Estimated by a model fitted to DFT

1. film of LiPb (101̄1) on ScAlO₃ (001): ML-r2SCAN+rVV10 (remark: this method failed a lab check: work of separation) work of separation 1.12 J/m²
2. film of LaScO₃ (100) on Cu₃NbS₄ (110): ML-r2SCAN+rVV10 work of separation 0.98 J/m²
3. film of MgAu (100) on Pt₂Ge₃ (100): ML-r2SCAN+rVV10 work of separation 2.58 J/m²
4. Pm-3m LuPd(110) on P63/mcm Zr5Si3(10-10): ML-r2SCAN+rVV10 work of separation 2.86 J/m²
5. P63/mcm Y5Ge3(0001) on P-3m1 Sb2Te(0001): ML-r2SCAN+rVV10 work of separation 2.24 J/m²
6. film of Ni (100) on HfO₂ (010) [Pbca]: ML-r2SCAN+rVV10 (remark: this method failed a lab check: work of separation) work of separation 2.02 J/m²
7. P63/mmc Mg(0001) on P63/mcm Y5Ge3(0001): ML-r2SCAN+rVV10 work of separation 1.46 J/m²
8. Pm-3m FeCo(110) on Pm-3m Ti3AlN(100): ML-r2SCAN+rVV10 work of separation 3.99 J/m²
9. film of TaIr₃ (100) on Zr₃Te (100): ML-r2SCAN+rVV10 work of separation 4.52 J/m²
10. film of Zr₃Te (100) on BiOI (001): ML-r2SCAN+rVV10 (remark: this method failed a lab check: work of separation) work of separation 0.93 J/m²
11. film of Hf₂Si (101) on CuAl (101̄): ML-r2SCAN+rVV10 work of separation 3.44 J/m²
12. film of Ni₂In₃ (0001) on hexagonal Si₃N₄ (101̄0): ML-r2SCAN+rVV10 (remark: this method failed a lab check: work of separation) work of separation 2.01 J/m²
13. film of AuSn (101̄0) on Mo₃Te₄ (112̄0): ML-r2SCAN+rVV10 work of separation 0.76 J/m²
14. film of Ga₂Te₅ (101) on RbCaF₃ (110): ML-r2SCAN+rVV10 work of separation 0.58 J/m²
15. film of cubic ZrO₂ (110) on Cs₂GeF₆ (110): ML-r2SCAN+rVV10 work of separation 0.58 J/m²
16. TiN(001) on V-ended V3Si(001) (A15 structure): ML-r2SCAN+rVV10 (remark: this method has passed no lab check, and failed one on pairs that react) work of separation 2.79 J/m²